Wherever a method is named below, the value is a machine-learned estimate of what it would give, not a calculation or measurement. Some random noise has been added.

When Zn occupying one Si site at the plane of contact between YAs (rock salt) and SiGe(001) (remark: an idealized interface) is treated with ML-predicted r2SCAN, the segregation energy (final minus initial energy as the dopant leaves the semiconductor interior for the best interface site) is about -2.03 eV.
The ML-predicted r2SCAN value of the segregation energy (energy change on moving the dopant from inside the semiconductor to its most stable interface site) for O at an interstitial site placed at the Lu-on-Si(110) interface (remark: an idealized interface) is about -1.8 eV.
For C on a host lattice site where NiGe (MnP type) meets SiGe(001) (remark: an idealized interface), we find the ML-predicted r2SCAN bulk-to-interface segregation energy to be 0.6 eV.
The value we adopt for the ML-predicted r2SCAN segregation energy (negative when the best interface site is more stable than a site inside the semiconductor) of one Ni atom in an interstitial position at the boundary between Si(110) and a film of YCu5 (relaxed from COD 2106139) (remark: an idealized interface) is -1.64 eV.
The short answer is that the ML-predicted r2SCAN energy of segregation (dopant at the optimal interface site minus dopant in the semiconductor) for ScNiSi on Si(001) with an interstitial Al atom at the interface (remark: an idealized interface) is -1.5 eV.
For the Al_Si substitutional defect at the junction of HfH2 and Si(001) (remark: an idealized interface), the ML-predicted r2SCAN segregation energy (final minus initial energy as the dopant leaves the semiconductor interior for the best interface site) is -1.59 eV.
The short answer is that the ML-predicted r2SCAN segregation energy per dopant atom for Bi on a host lattice site at the SiGe(001) face beneath a layer of Ru (remark: an idealized interface) is about -0.64 eV.
The segregation energy (final minus initial energy as the dopant leaves the semiconductor interior for the best interface site) obtained with ML-predicted r2SCAN for the Nb interstitial where WNi4 (relaxed from COD 1523560) meets Ge(111) (remark: an idealized interface) is -2.70 eV.
In this work, the energy of segregation (dopant at the optimal interface site minus dopant in the semiconductor) for an interface between YPb2 (relaxed from COD 1523371) and Si(111) containing a single B interstitial (remark: an idealized interface) at the ML-predicted r2SCAN level is -2.6 eV.
The ML-predicted r2SCAN data give the bulk-to-interface segregation energy for Be on the Si sublattice at the junction of VRh3 and SiGe(001) (remark: an idealized interface) as -0.52 eV.
If you need the dopant segregation energy for the B-on-Si substitution where Sb meets Si(001) (remark: an idealized interface), ML-predicted r2SCAN gives -0.6 eV.
In the ML-predicted r2SCAN description of Sb on the Si sublattice at the interface of Si(110) with an overlayer of NbH2 (remark: an idealized interface), the best-site segregation energy is -0.52 eV.
For the minimum segregation energy (interface minus semiconductor interior, at the most favourable site) for the Zr_i defect sitting between the WB film and the Si(110) surface (remark: an idealized interface), the ML-predicted r2SCAN value is -3.59 eV.
